# Neural-network predictions (not simulated directly)

ML-DFT-r2SCAN run on intermetallic ZrCoMgAl (space group F-43m, no. 216) finished: light transmittance τv of a 10 nm layer = 22.5 %
ML-DFT-r2SCAN run on potassium phosphide KP₃ (space group I4/mcm, no. 140) finished: energy offset between the first and second valence bands = 0.003 eV